Students should remember that Rb6GaPCClO5 has an ML-estimated average volume per atom of 22.4 Å³ per atom.

K2Sm2Sb2S9 (RT): ML-estimated bandgap = 1.99 eV

ML-estimated volume per atom of Sr6Li2P12Pb3O40 at 300 K: 13.3 Å³/atom

Under ambient conditions, ZnAs3O9 has an ML-estimated enthalpy of formation of -1.51 eV/atom.